Predictions of a model fitted to DFT for possibly hypothetical materials:

Formula; Symmetry; Theory; Average electron effective mass [m₀]
monoclinic Cs₂Yb₂PuO₆; C2/m; ML-r2SCAN; 22.3